Surrogate-model predictions

Compound, Symmetry, Case, Theory, Remark, Result
diamond cubic Si, Fd-3m, Se on Si's site next to interstitial Fe, ML-predicted HSE06, shallow levels aren't counted, (+1/0) level measured from the valence band maximum 0.76 eV
hexagonal GeO2, -, substitutional Ti on the Ge sublattice paired with a Ge vacancy, estimated HSE06, shallow levels aren't counted, ε(-2/-4) − E_V 4.72 eV